# Approximate values from a learned model for known or invented materials (not simulated directly)

We ran ML-r2SCAN+rVV10 with HSE06 band edges on Ca(111)/YAlO₃(001) and found that its electron barrier is 2.49 eV.
When LaB6 on H-terminated diamond(001) is calculated with ML-r2SCAN, the interface energy is 2.12 J/m².
We ran ML-HSE06 on antisite Sn on the Mg sublattice in orthorhombic MgSnAsP (I2₁2₁2₁, No. 24) (remark: further charges may be stable) and found that its transition level above valence band (+1/0) is 1.45 eV.
We ran ML-r2SCAN+rVV10 with HSE06 band edges on monolayer SnSe2 on HfSiS (remark: this method failed a lab check) and found that its electron barrier is 0.20 eV.
When the (2 1 1) facet of tetragonal HgBa₄Te₅ (I4̄, No. 82) is calculated with ML-r2SCAN, the ionization energy is 4.45 eV.
We ran ML-r2SCAN on tetragonal Y₈Zn (I4/mmm, No. 139) and found that its plasma frequency is 2.03 eV.
We ran ML-r2SCAN+rVV10 with HSE06 band edges on the ZnS(110) (F4̄3m)/CuI(101̄0) (P6₃mc) heterojunction and found that its valence offset (film less substrate) is -1.38 eV.
We ran ML-HSE06 with spin–orbit coupling on the In₀.₁₈₇₅Al₀.₃₁₂₅Ga₀.₅As₀.₃₇₅P₀.₆₂₅–Ge heterointerface, strained to GaAs (001) (remark: this method failed a lab check) and found that its electron barrier from the first layer into the second is -0.21 eV.